Estimated by a model fitted to DFT

Within ML-predicted HSE06, a pair made of an In substitutional on C and a Zn substitutional on C (In_C–Zn_C) in 4H-SiC is found to have an association energy (> 0 is attractive) for In_C[0] + Zn_C[-] ⇌ (In_C-Zn_C)[-] of 1.09 eV. Within ML-predicted HSE06, La on Ge's site next to Sb on Ge's site in rutile GeO2 [P42/mnm] is found to have an association energy (> 0 is attractive) for neutral defects of 3.35 eV. Within ML-HSE06, a pair made of an As substitutional on In and a Si substitutional on In (As_In–Si_In) in InP is found to have an association energy (> 0 is attractive) for As_In[0] + Si_In[+] ⇌ (As_In-Si_In)[+] of 0.19 eV. A pair made of a F substitutional on O and a Hf substitutional on Zn (F_O–Hf_Zn) in ZnO was studied in estimated HSE06, where its association energy (> 0 is attractive) for EF at midgap equals -1.19 eV. Within estimated HSE06, a pair made of a Ca-site vacancy and an interstitial Ni atom (V_Ca–Ni_i) in fluorite CaF2 is found to have an association energy (> 0 is attractive) for V_Ca[2-] + Ni_i[+] ⇌ (V_Ca-Ni_i)[-] of 1.96 eV. Within ML-estimated HSE06, a pair made of a substitutional W dopant and an interstitial Li atom (W_Ge–Li_i) in Ge is found to have an association energy (> 0 is attractive) for neutral defects of 0.29 eV. A pair made of a C substitutional on Mo and a Ca substitutional on Mo (C_Mo–Ca_Mo) in molybdenite (MoS2) [P63/mmc] was studied in ML-estimated HSE06, where its association energy (> 0 is attractive) for neutral defects equals 1.65 eV. Within surrogate HSE06, a pair made of a Cl substitutional on O and a Nb substitutional on Zr (Cl_O–Nb_Zr) in monoclinic ZrO2 is found to have an association energy (> 0 is attractive) for Cl_O[-] + Nb_Zr[-] ⇌ (Cl_O-Nb_Zr)[2-] of 0.53 eV. Within surrogate HSE06, Cu on B's site next to interstitial B in cubic BN is found to have an association energy (> 0 is attractive) for Cu_B[0] + B_i[+] ⇌ (Cu_B-B_i)[+] of 1.53 eV. A pair made of an interstitial Be atom and an interstitial K atom (Be_i–K_i) in Si was studied in surrogate HSE06, where its association energy (> 0 is attractive) for EF at the CBM equals 0.44 eV. A pair made of a Ti substitutional on W and a S-site vacancy (Ti_W–V_S) in tungstenite (WS2) [P63/mmc] was studied in ML-predicted HSE06, where its association energy (> 0 is attractive) for EF at the CBM equals -0.19 eV. Within ML-HSE06, a pair made of a K substitutional on Hf and a Si substitutional on Hf (K_Hf–Si_Hf) in ferroelectric orthorhombic HfO2 is found to have an association energy (> 0 is attractive) for neutral defects of 1.1 eV. Within ML-predicted HSE06, As on Hf's site next to B on Zr's site in HfZrO4 [Pc] (an ordered alloy) is found to have an association energy (> 0 is attractive) for As_Hf[+] + B_Zr[+] ⇌ (As_Hf-B_Zr)[2+] of 0.69 eV. Within estimated HSE06, As on N's site next to Mg on Si's site in β-Si3N4 [P63/m] is found to have an association energy (> 0 is attractive) for EF at midgap of 0.04 eV. Within ML-predicted HSE06, a pair made of an As substitutional on Cd and a Ge substitutional on Cd (As_Cd–Ge_Cd) in CdTe is found to have an association energy (> 0 is attractive) for As_Cd[-] + Ge_Cd[0] ⇌ (As_Cd-Ge_Cd)[-] of 0.26 eV. C on Ga's site next to a vacancy of O in β-Ga2O3 [C2/m] was studied in surrogate HSE06, where its association energy (> 0 is attractive) for C_Ga[+] + V_O[2+] ⇌ (C_Ga-V_O)[3+] equals 0.85 eV. A pair made of a F substitutional on Se and a Mg substitutional on W (F_Se–Mg_W) in 2H-WSe2 was studied in ML-HSE06, where its association energy (> 0 is attractive) for F_Se[+] + Mg_W[2-] ⇌ (F_Se-Mg_W)[-] equals 2.17 eV. A pair made of an In substitutional on Al and an interstitial Co atom (In_Al–Co_i) in AlN was studied in estimated HSE06, where its association energy (> 0 is attractive) for neutral defects equals 0.24 eV. A pair made of an interstitial Cr atom and an interstitial Li atom (Cr_i–Li_i) in sinoite (Si2N2O) was studied in estimated HSE06, where its association energy (> 0 is attractive) for Cr_i[0] + Li_i[-] ⇌ (Cr_i-Li_i)[-] equals 1.26 eV. Within ML-HSE06, a pair made of a C substitutional on As and a N substitutional on As (C_As–N_As) in AlAs is found to have an association energy (> 0 is attractive) for C_As[-] + N_As[0] ⇌ (C_As-N_As)[-] of -0.18 eV. A pair made of an In substitutional on Ga and a N-site vacancy (In_Ga–V_N) in GaN was studied in ML-estimated HSE06, where its association energy (> 0 is attractive) for neutral defects equals 0.75 eV. Within ML-estimated HSE06, a pair made of an As substitutional on Ge and a S substitutional on Si (As_Ge–S_Si) in zinc-blende SiGe [F-43m] (chemically ordered alloy) is found to have an association energy (> 0 is attractive) for EF at the CBM of 0.96 eV. Within ML-estimated HSE06, La on Al's site next to La on Al's site in theta-Al2O3 [C2/m] is found to have an association energy (> 0 is attractive) for La_Al[0] + La_Al[0] ⇌ (La_Al-La_Al)[0] of 0.12 eV. Within estimated HSE06, a pair made of an Al substitutional on Ga and antisite Zn on the O sublattice (Al_Ga–Zn_O) in monoclinic InGaZnO4 [P2/m] (chemically ordered alloy) is found to have an association energy (> 0 is attractive) for neutral defects of 0.04 eV. A pair made of a Hf substitutional on Ga and a Hf substitutional on Ga (Hf_Ga–Hf_Ga) in GaAs was studied in surrogate HSE06, where its association energy (> 0 is attractive) for Hf_Ga[+] + Hf_Ga[+] + 2 e⁻ ⇌ (Hf_Ga-Hf_Ga)[0] equals -0.12 eV. Cd on Ga's site next to Se on As's site in CuAu-I ordered InGaAs2 [P-4m2] (an ordered alloy) was studied in surrogate HSE06, where its association energy (> 0 is attractive) for neutral defects equals 1.14 eV. Within ML-HSE06, La on Ga's site next to interstitial H in zinc-blende GaP [F-43m] is found to have an association energy (> 0 is attractive) for neutral defects of 0.23 eV. A pair made of an As substitutional on O and a Zn substitutional on Ce (As_O–Zn_Ce) in ceria (CeO2) was studied in ML-HSE06, where its association energy (> 0 is attractive) for As_O[5+] + Zn_Ce[0] ⇌ (As_O-Zn_Ce)[5+] equals 3.85 eV. Within surrogate HSE06, a pair made of a substitutional P dopant and an interstitial H atom (P_C–H_i) in diamond (C) is found to have an association energy (> 0 is attractive) for EF at the VBM of -1.22 eV. Within ML-predicted HSE06, a pair made of a Ga substitutional on O and a Lu substitutional on Si (Ga_O–Lu_Si) in α-quartz SiO2 is found to have an association energy (> 0 is attractive) for Ga_O[3+] + Lu_Si[0] ⇌ (Ga_O-Lu_Si)[3+] of 4.43 eV. A pair made of a C substitutional on O and a La substitutional on In (C_O–La_In) in bixbyite In2O3 was studied in ML-estimated HSE06, where its association energy (> 0 is attractive) for C_O[6+] + La_In[0] ⇌ (C_O-La_In)[6+] equals 0.21 eV.